Estimates for ideal, clean interfaces

With estimated r2SCAN+rVV10, we obtain for I4/mcm Ta2Ni(101) on Fm-3m Al(111) an ideal work of separation (W_sep) of 4.53 J m⁻².
Calculations on P-62m TaN(11-20) on Cmc21 Al4CO4(010) with estimated r2SCAN+rVV10 (remark: this method failed a lab check: work of separation) yield an ideal work of separation (W_sep) of 1.31 J m⁻².
Calculations on cubic Tl2PtCl6 (110) on a rhombohedral RbHoSe2 (10-11) substrate with estimated r2SCAN+rVV10 yield an ideal work of separation (W_sep) of 0.44 J m⁻².
Calculations on tetragonal NbRu (110) on a trigonal Sb2Te (0001) substrate with estimated r2SCAN+rVV10 yield an ideal work of separation (W_sep) of 2.08 J m⁻².
With estimated r2SCAN+rVV10, we obtain for Pm-3m ScRh3(100) on I-42m Cu2CdGeTe4(001) (remark: this method failed a lab check: work of separation) an ideal work of separation (W_sep) of 2.66 J m⁻².
Calculations on hexagonal YGa2 (0001) on a cubic ZrO2 (111) substrate with estimated r2SCAN+rVV10 (remark: this method failed a lab check: work of separation) yield an ideal work of separation (W_sep) of 1.52 J m⁻².
With estimated r2SCAN+rVV10, we obtain for Ir (001) in contact with Re-ended ReB2 (0001) (rhenium diboride structure) (remark: this method has passed no lab check, and failed one on pairs that react) a separation work of 6.18 J m⁻².
Calculations on trigonal Co2AlSi2 (11-20) on a cubic TbN (100) substrate with estimated r2SCAN+rVV10 (remark: this method failed a lab check: work of separation) yield an ideal work of separation (W_sep) of 1.72 J m⁻².